| Formula | Method | Remark | Work of separation [J/m²] |
|---|---|---|---|
| film of trigonal SnS₂ (0001) on TiSi2-type RuAl₂ (111) | ML-r²SCAN+rVV10 | this method failed a lab check | 1.64 |
| film of cubic K₂O (111) on cubic Bi₂Sn₂O₇ (110) | ML-r²SCAN+rVV10 | this method failed a lab check | 1.03 |
| film of cubic GaN (110) on cubic PbTiO₃ (110) | ML-r²SCAN+rVV10 | this method failed a lab check | 1.83 |
| film of orthorhombic Ba₂ZnBi₂ (010) on tetragonal Ca₄As₂O (001) | ML-r²SCAN+rVV10 | this method failed a lab check | 0.67 |
| film of C49 ZrSi₂ (021) on half-Heusler LiZnN (110) | ML-r²SCAN+rVV10 | this method failed a lab check | 1.90 |
| film of orthorhombic CoGe₂ (110) on hexagonal Cr₂AlC (10-10), fit 3 | ML-r²SCAN+rVV10 | this method failed a lab check | 2.34 |
| film of orthorhombic MgGeN₂ (010) on hexagonal NiAs (10-11), fit 4 | ML-r²SCAN+rVV10 | this method failed a lab check | 1.97 |
| Pm-3m KHgF3(100) on Fm-3m KH(100) | ML-r²SCAN+rVV10 | this method failed a lab check | 1.75 |
| film of hexagonal VB₂ (10-12) on cubic SrS (100) | ML-r²SCAN+rVV10 | this method failed a lab check | 1.34 |
| film of monoclinic CaGa₄O₇ (100) on hexagonal BN (0001) | ML-r²SCAN+rVV10 | this method failed a lab check | 0.46 |
| R-3 La4Ti3O12(0001) on I4/mcm Mo5Si3(110) | ML-r²SCAN+rVV10 | this method failed a lab check | 1.76 |
| film of antiperovskite Sr₃BiN (100) on tetragonal AlGaAs₂ (001) [zincblende (100)] | ML-r²SCAN+rVV10 | this method failed a lab check | 1.48 |
| film of cubic YZn (110) on perovskite PrScO₃ (101) | ML-r²SCAN+rVV10 | this method failed a lab check | 1.93 |
| film of hexagonal CdS (11-20) on tetragonal BiOF (001) | ML-r²SCAN+rVV10 | this method failed a lab check | 0.45 |
| film of monoclinic Y₂SiO₅ (10-1) on tetragonal HfO₂ (100) | ML-r²SCAN+rVV10 | this method failed a lab check | 1.84 |
| Fm-3m SrF2(110) on F-43m ZnS(110) | ML-r²SCAN+rVV10 | this method failed a lab check | 0.77 |